- YInCu7Sn in P3, #143, pair of Cu_Sn and Sn_Cu antisite defects, charge: 0: ML-r2SCAN energy to exchange two nearby atoms 0.8 eV
- U3Co2Sn12C in C2/c, #15, pair of Sn_Co and Co_Sn antisite defects, charge: 0: ML-r2SCAN energy to exchange two nearby atoms 2.3 eV
- TaVCo2Sn2 in Pm, #6, Sn–V exchange defect, charge: 0: ML-r2SCAN energy to exchange two nearby atoms 2.0 eV
- Ba2CaMg2 in P21/m, #11, pair of Mg_Ba and Ba_Mg antisite defects, charge: 0: ML-r2SCAN energy to exchange two nearby atoms 0.7 eV
- Ni2Pd in P-3m1, #164, pair of Pd_Ni and Ni_Pd antisite defects, charge: 0: ML-r2SCAN energy to exchange two nearby atoms 0.1 eV
- KGaP2S7 in C2, #5, pair of K_P and P_K antisite defects, charge: 0: ML-r2SCAN+rVV10 energy to exchange two nearby atoms 3.6 eV
- Hf2ReN2 in I4/mmm, #139, pair of Re_Hf and Hf_Re antisite defects, charge: 0: ML-r2SCAN energy to exchange two nearby atoms 5.4 eV
- Na2Ga2SiP4 in P-421m, #113, pair of P_Na and Na_P antisite defects, charge: 0: ML-r2SCAN+rVV10 energy to exchange two nearby atoms 2.8 eV